Estimates, from a fitted model

Columns: ML-estimated a-axis lattice constant [Angstrom]; ML-estimated thermal expansion coefficient [10⁻⁶ K⁻¹]
hexagonal Mg₀.₇₆Pb₀.₂₄ [P6₃/mmc, hexagonal]: 5.78 24
rhombohedral NdCo₁₂B₆ [R3̄m, rhombohedral]: 9.0 10
cubic CdFeGa₆ [Im3̄, cubic]: 8.2 16
cubic CePd₂Zn [Fm3̄m, cubic]: 5.77 15
cubic ZrBRu₃ [Pm3̄m, cubic]: 4.42 6.2
tetragonal TbOF [P4/nmm, tetragonal]: 3.86 12
tetragonal La₀.₃Sm₁.₇CoO₄.₁₃ [I4/mmm, tetragonal]: 4.28 11
tetragonal Hf₂Ir [I4/mmm, tetragonal]: 5.56 7.7